{"formula": "a-Sb₁₆Te₃₅Se₈S₄₁ (at.%)", "xc": "ML-HSE", "remark": "a learned potential made the glass", "predicted electronic gap not counting tail states [eV]": 1.46}
{"formula": "a-Ge₆₂Si₁₁Se₂₇ (at.%)", "xc": "ML-HSE", "remark": "a learned potential made the glass", "predicted electronic gap not counting tail states [eV]": 1.62}
{"formula": "amorphous Si77Ta16Mg7 oxide", "xc": "ML-HSE", "remark": "a learned potential made the glass", "predicted bandgap with tail states [eV]": 5.06}
{"formula": "a-As₃₄Sb₂₈Te₂₂Se₈S₈ (at.%)", "xc": "ML-r²SCAN+D3", "remark": "a learned potential made the glass", "predicted electronic gap not counting tail states [eV]": 1.13}
{"formula": "a-Si₀.₆₃Sr₀.₁₉Mg₀.₁₈O₀.₉₁₉N₀.₄₇₄", "xc": "ML-HSE", "remark": "a learned potential made the glass", "predicted bandgap with tail states [eV]": 4.26}
{"formula": "amorphous As17S48Se35", "xc": "ML-r²SCAN+D3", "remark": "a learned potential made the glass", "predicted electronic gap not counting tail states [eV]": 1.90}
{"formula": "a-Ge₁₀Si₁₂Te₇₈ (at.%)", "xc": "ML-r²SCAN+D3", "remark": "a learned potential made the glass", "predicted electronic gap not counting tail states [eV]": 1.02}
{"formula": "a-Ge₁₆As₁₃Sb₄₀Se₃₁ (at.%)", "xc": "ML-r²SCAN+D3", "remark": "a learned potential made the glass", "predicted electronic gap not counting tail states [eV]": 1.15}
{"formula": "a-Ge₃₂Si₂₆Te₁₁Se₃₁ (at.%)", "xc": "ML-r²SCAN+D3", "remark": "a learned potential made the glass", "predicted electronic gap not counting tail states [eV]": 1.36}
{"formula": "a-Ge₃₂Sb₈S₆₀ (at.%)", "xc": "ML-HSE", "remark": "a learned potential made the glass", "predicted electronic gap not counting tail states [eV]": 2.60}
{"formula": "amorphous Ga88Ti12 oxide", "xc": "ML-r²SCAN", "remark": "a learned potential made the glass", "predicted bandgap with tail states [eV]": 3.19}
{"formula": "a-Ga₁₅As₄₀Se₁₈S₂₇ (at.%)", "xc": "ML-r²SCAN+D3", "remark": "a learned potential made the glass", "predicted electronic gap not counting tail states [eV]": 1.60}
{"formula": "a-Ga₂₆Si₁₀Sb₆₄ (at.%)", "xc": "ML-r²SCAN+D3", "remark": "a learned potential made the glass", "predicted electronic gap not counting tail states [eV]": 1.21}
{"formula": "a-(SiO₂)₀.₆₁₁(MgO)₀.₃₃₇(Ta₂O₅)₀.₀₅₃", "xc": "ML-HSE", "remark": "a learned potential made the glass", "predicted bandgap with tail states [eV]": 5.30}
{"formula": "a-(La₂O₃)₀.₃₀₉(MgO)₀.₄₄₁(Sc₂O₃)₀.₁₆₂(SiO₂)₀.₀₈₈", "xc": "ML-HSE", "remark": "a learned potential made the glass", "predicted bandgap with tail states [eV]": 4.93}
{"formula": "a-(Al₂O₃)₀.₄₉₂(SiO₂)₀.₄₈₅(La₂O₃)₀.₀₂₃", "xc": "ML-r²SCAN", "remark": "a learned potential made the glass", "predicted bandgap with tail states [eV]": 4.29}